Machine-learning estimates for known or invented materials.

Within ML-r2SCAN+rVV10 with HSE06 band edges, the Ni₃Si(100) [Pm3̄m]/LaBO₃(100) [Pnma] contact (remark: this method failed a lab check) is found to have a hole barrier of 3.90 eV.

Within ML-r²SCAN, Mg₂Pt₄AlGe (No. 6) is found to have a cohesive energy with spin-orbit coupling of 4.68 eV/atom.

Within ML-r²SCAN, Sr₂Pd₄Ge₃P (No. 115) is found to have a states at the Fermi level of 0.443 per eV per atom.

ordered NbAl₀.₅In₀.₅MoC (No. 216) was studied in ML-r²SCAN, where its interband ε2 (0.5 eV) equals 47.

Be₂Cr₃Si₄Ir₉ (No. 38) was studied in ML-r²SCAN, where its daylight through a 10 nm film equals 19.4 %.

the SmSI(0001) [R3̄m]/ZnSnP₂(110) [I4̄2d] heterojunction was studied in ML-r2SCAN+rVV10 with HSE06 band edges (remark: 4f levels left out), where its conduction offset (film less substrate) equals 0.31 eV.

Y₃SbO₆ (No. 148) was studied in ML-r2SCAN and HSE06, where its ionic permittivity equals 17.7.

Zr2VC3 (Immm) was studied in ML-r²SCAN, where its permittivity at 633 nm (ε1) equals 8.7.

Within ML-r²SCAN, Ba4Au9W13 (P-6m2) is found to have a cohesive energy with spin-orbit coupling of 5.47 eV/atom.

Within ML-r²SCAN, La₃Pd₄Au₂ (No. 12) is found to have a lowest plasmon of 10.3 eV.

Ba2La2MgTi3O12 (R-3m) was studied in ML-r2SCAN shifted to the HSE06 gap, where its refractive index at 589 nm (across c) equals 2.29.

Within ML-r²SCAN, Sc2Ru5Ga4 (Fmmm) is found to have a mean sound speed of 2.78 km/s.

Sr₂Cu₁₂Al₅ (No. 12) was studied in ML-r²SCAN, where its least unscreened plasma energy over polarisations equals 3.69 eV.

Within ML-r2SCAN+rVV10, ScPSe (Pnma) (at 300 K) is found to have a median lifetime (heat carriers) of 7.7 ps.

La₅Ni₃BiTe₇ (No. 12) was studied in ML-r2SCAN+rVV10, where its lowest plasma frequency equals 0.57 eV.

Within ML-r2SCAN and HSE06, K₂Ag(GaO₃)₂ (No. 12) is found to have a strongest infrared line of 456 cm-1.

Within ML-r²SCAN, Ca4ZrO6 (R-3c) is found to have a vibrational free energy (1000 K) of -253 meV/atom.

Na₂Co₃(P₂O₇)₂ (No. 2) was studied in ML-r2SCAN+U and HSE06, where its refractive index equals 1.640.

a (010)-oriented beta-zinc molybdate surface was studied in ML-r2SCAN+U, where its predicted gap at face equals 2.59 eV.

Within ML-r2SCAN+U, CoMnF6 (R-3) is found to have a highest phonon frequency of 685 cm-1.

ThTiO₄ (No. 119) was studied in ML-r²SCAN, where its density equals 6.57 g/cm³.

SrRhGaSi₂ (No. 119) was studied in ML-r²SCAN, where its transverse sound speed equals 3.05 km/s.

cesium hexafluorotitanate (No. 164) was studied in ML-r²SCAN, where its predicted gap slope with log volume equals -0.30 eV.

NaNpCl₆ (No. 12) was studied in ML-r2SCAN+rVV10, where its distance to the next conduction band of its spin equals 0.04 eV.